## amorphous lanthanum-antimony-tellurium (10 at.% La, 62 at.% Sb and 28 at.% Te)
ML-r2SCAN with HSE06's shift results
remark: a learned potential made the glass; this method failed a lab check
predicted Tauc gap: 0.47 eV

## amorphous silicon-arsenic-tellurium-selenium (21 at.% Si, 4 at.% As, 20 at.% Te and 55 at.% Se)
ML-HSE06 results
remark: a learned potential made the glass
predicted gap without tail states: 2.18 eV